Machine-learning estimates, not calculations

formula	theory	remark	interfacial work of separation [J m⁻²]
hexagonal Co(0001)/B1 KI(110)	ML-r2SCAN+rVV10	this method failed a lab check: work of separation	0.5
cubic InP(110)/cubic Rb2Se(110)	ML-r2SCAN+rVV10	-	0.6
Pnma PtSi(100) on P6/mmm ScB2(10-11)	ML-r2SCAN+rVV10	-	3.1
α-Ti2Se(110)/fcc Cu(100)	ML-r2SCAN+rVV10	-	2.8
tetragonal AgTaF6(001)/rhombohedral AlF3(01-12)	ML-r2SCAN+rVV10	-	0.7
face-centered cubic Ag(110)/orthorhombic Cs2Se3(110)	ML-r2SCAN+rVV10	this method failed a lab check: work of separation	0.6
Pm-3m TiTc(110) on P6/mmm SrPd5(10-10)	ML-r2SCAN+rVV10	-	4.3
P-6m2 WC(10-10) on Fdd2 Y3Ge5(011)	ML-r2SCAN+rVV10	-	2.7
rhombohedral Fe2O3(01-12)/orthorhombic CdP2(100)	ML-r2SCAN+rVV10	-	0.9
CsCl-type HoRh(111)/rhombohedral CaCO3(0001)	ML-r2SCAN+rVV10	this method failed a lab check: work of separation	1.4
cubic Xe(111)/hexagonal Al5C3N(0001)	ML-r2SCAN+rVV10	-	0.2
Pbcn Mo2C(010) on Pm-3m YZn(100)	ML-r2SCAN+rVV10	-	3.7
P63/mmc Ru(10-11) on Fm-3m NaCl(100)	ML-r2SCAN+rVV10	this method failed a lab check: work of separation	0.5
orthorhombic ScAlN2(010) [wurtzite (10-10)]/tetragonal Ca4Sb2O(001)	ML-r2SCAN+rVV10	-	1
orthorhombic Sb2S3(101)/cubic KMgF3(100)	ML-r2SCAN+rVV10	-	0.3
hexagonal close-packed Lu(10-11)/TaN(10-11) [P-6m2]	ML-r2SCAN+rVV10	-	3.3
Y(0001) on top of litharge-structured SnO(001)	ML-r2SCAN+rVV10	this method failed a lab check: a work of adhesion's change between two substrates	1.1
tetragonal Pd4S(100)/tetragonal Sn(100)	ML-r2SCAN+rVV10	-	2.8
B2 TbZn(110)/rhombohedral Ni3Se2(01-12)	ML-r2SCAN+rVV10	-	2.6
rhombohedral Bi(0001)/cubic MgAu(100)	ML-r2SCAN+rVV10	-	0.9
cubic LaTe(100)/orthorhombic ScSi(010)	ML-r2SCAN+rVV10	-	0.9
I4/mcm Pt3Ge(112) on P63mc GaN(11-20)	ML-r2SCAN+rVV10	this method failed a lab check: work of separation	2.1
Pnma TlAgTe(001) on Pbcn AlTaO4(010)	ML-r2SCAN+rVV10	-	0.6
rhombohedral Pt2Te3(0001)/PbFCl-type LaSF(001)	ML-r2SCAN+rVV10	this method failed a lab check: work of separation	0.3